Surrogate-model predictions for materials that may not exist

Calculations on Al₀.₁₈₇₅Ga₀.₈₁₂₅As₀.₂₅Sb₀.₇₅/Al₀.₃₁₂₅Ga₀.₆₈₇₅P₀.₁₂₅Sb₀.₈₇₅ on InP(001) with ML-HSE06 + SOC (remark: this method failed a lab check) yield a hole barrier from the first layer into the second of -0.02 eV.
With ML-HSE06 + SOC, we obtain for In₀.₃₁₂₅Al₀.₄₃₇₅Ga₀.₂₅N/Mg₀.₃₁₂₅Cd₀.₁₂₅Zn₀.₅₆₂₅O on GaN(101̄0) (remark: this method failed a lab check) a hole barrier from the first layer into the second of 0.21 eV.